- HgMg2S3 in P21/c, No. 14, Mg–Hg antisite pair, charge: 0: ML-r2SCAN+rVV10 E_f (close antisite pair) 0.02 eV
- Al44S12Te30Se14 glass: ML-r2SCAN+rVV10 (remark: a learned potential made the glass) density 4.05 g/cc
- K0.5Ag0.5Nb0.5Sb0.5O3/LaSc0.75Al0.25O3 heterostructure (substrate: Sr0.5Pb0.5ZrO3(001)): an ML model of a dielectric-dependent hybrid+SOC (remark: this method failed a lab check) VBO (K0.5Ag0.5Nb0.5Sb0.5O3 relative to LaAl0.25Sc0.75O3) 0.11 eV
- NiAl(110) on ZnO(11−20) (wurtzite structure): ML-r2SCAN+rVV10 with HSE06 band edges n-type Schottky barrier height -0.07 eV